Approximate values: calculated results with some random noise added.

Approximate HSE06 predicts the interfacial segregation energy relative to bulk Si₀.₂₅Ge₀.₇₅ for tellurium replacing germanium or silicon at the interface between the Ge layer and the Si₀.₂₅Ge₀.₇₅(001) substrate (sheet concentration of 1.59×10¹⁴ atoms/cm²) (remark: the alloy is an ordered stand-in) to be about 0.03 eV.
Approximate r2SCAN | substitutional P on the As site at the Al₀.₅Ga₀.₅As/GaAs(001) interface (sheet concentration of 1.56×10¹⁴ atoms/cm²) | interfacial segregation energy relative to bulk GaAs | about -0.05 eV
Method: approximate HSE06; property: interfacial segregation energy relative to bulk GaAs; structure: interstitial H at the In₀.₅Ga₀.₅P/GaAs(001) interface (sheet concentration of 1.56×10¹⁴ atoms/cm²); value: -0.2 eV.
In approximate HSE06, the interfacial segregation energy relative to bulk Si₀.₂₅Ge₀.₇₅ associated with thallium replacing germanium or silicon at the interface between the Ge layer and the Si₀.₂₅Ge₀.₇₅(001) substrate (sheet concentration of 1.59×10¹⁴ atoms/cm²) (remark: the alloy is an ordered stand-in) is about -0.07 eV.
At the approximate r2SCAN level, the interfacial segregation energy relative to bulk Si₀.₅Ge₀.₅ for phosphorus substituted for germanium or silicon at the interface of Si₀.₅Ge₀.₅ grown on Si(001) (sheet concentration of 1.69×10¹⁴ atoms/cm²) (remark: the alloy is an ordered stand-in) is about -0.17 eV.
The table lists the approximate r2SCAN energy of segregation from the silicon interior to the interface for the Si/Si₀.₇₅Ge₀.₂₅(001) heterojunction with Cu incorporated interstitially at the interface (sheet concentration of 0.83×10¹⁴ atoms/cm²) (remark: the alloy is an ordered stand-in) as about -0.06 eV.
With the approximate r2SCAN functional, the energy of segregation from the germanium interior to the interface for Na_i at the GaAs/Ge(001) heterointerface (sheet concentration of 1.55×10¹⁴ atoms/cm²) works out to about -0.05 eV.
The interfacial segregation energy relative to bulk In₀.₅Ga₀.₅As that approximate r2SCAN assigns to substitutional P on the As site at the In₀.₅Al₀.₅As/In₀.₅Ga₀.₅As(001) interface (sheet concentration of 1.44×10¹⁴ atoms/cm²) is -0.13 eV.
Result for C_Ge or C_Si at the Ge/Si(110) interface (sheet concentration of 1.59×10¹⁴ atoms/cm²), approximate HSE06 level, energy of segregation from the silicon interior to the interface: -0.16 eV.
For substitutional N on the As or P site at the In₀.₅Ga₀.₅P/GaAs(001) heterointerface (sheet concentration of 0.78×10¹⁴ atoms/cm²), we find the approximate r2SCAN interfacial segregation energy relative to bulk In₀.₅Ga₀.₅P to be 0.02 eV.
For O_i at the Si₀.₅Ge₀.₅/Si(111) heterointerface (sheet concentration of 1.95×10¹⁴ atoms/cm²) (remark: the alloy is an ordered stand-in), we find the approximate HSE06 interfacial segregation energy relative to bulk Si₀.₅Ge₀.₅ to be 0.0 eV.
With approximate r2SCAN, the energy of segregation from the silicon interior to the interface for Sn in place of Ge or Si at the interface of Ge on Si(111) (1.95×10¹⁴ per cm²) is 0.0 eV.
Within the approximate HSE06 approximation, the interfacial segregation energy relative to bulk Al₀.₂₅Ga₀.₇₅As for Be in place of Al or Ga at the interface of Al0.25Ga0.75As on GaAs(001) (1.56×10¹⁴ per cm²) takes the value about 0.00 eV.
As for P in place of As at the interface of In0.25Ga0.75As on GaAs(001) (1.56×10¹⁴ per cm²), the interfacial segregation energy relative to bulk In₀.₂₅Ga₀.₇₅As with approximate r2SCAN comes out at 0.02 eV.
The interfacial segregation energy relative to bulk GaAs for substitutional Be on the Ga or In site at the In₀.₅Ga₀.₅P/GaAs(001) heterointerface (sheet concentration of 0.78×10¹⁴ atoms/cm²), according to approximate r2SCAN, is about 0.04 eV.
The predicted interfacial segregation energy relative to bulk AlN for substitutional In on the Al or Ga site at the AlN/GaN(0001) heterointerface (sheet concentration of 2.85×10¹⁴ atoms/cm²), using approximate r2SCAN, is about 0.01 eV.
